Si/Al0.7Ta0.3O1.8 interface by ML-r2SCAN with hybrid band edges (remark: a learned potential made the glass; this method failed a lab check) -> electron injection barrier 1.14 eV
SiGe3/Al0.5P0.5O1.45N0.36 interface by ML-r2SCAN with hybrid band edges (remark: a learned potential made the glass; this method failed a lab check) -> electron injection barrier 3.47 eV
ML MoTe2/Ti0.9Hf0.1O2 interface by ML-r2SCAN with hybrid band edges (remark: a learned potential made the glass; this method failed a lab check) -> electron injection barrier -0.06 eV
InP/Sc0.7Al0.3O1.5 interface by ML-r2SCAN with hybrid band edges (remark: a learned potential made the glass; this method failed a lab check) -> electron injection barrier 2.77 eV
Ge/HfO1.22N0.52 interface by ML-r2SCAN with hybrid band edges (remark: a learned potential made the glass; this method failed a lab check) -> electron injection barrier 1.96 eV
4H-SiC/Ti0.9Nb0.1O1.25N0.53 interface by ML-r2SCAN with hybrid band edges (remark: a learned potential made the glass; this method failed a lab check) -> electron injection barrier -0.85 eV
InGaAs2/Si0.6Ba0.4O1.6 interface by ML-r2SCAN with hybrid band edges (remark: a learned potential made the glass; this method failed a lab check) -> electron injection barrier 3.37 eV
Ge/Ga0.8Sn0.2O1.6 interface by ML-r2SCAN with hybrid band edges (remark: a learned potential made the glass; this method failed a lab check) -> electron injection barrier -0.06 eV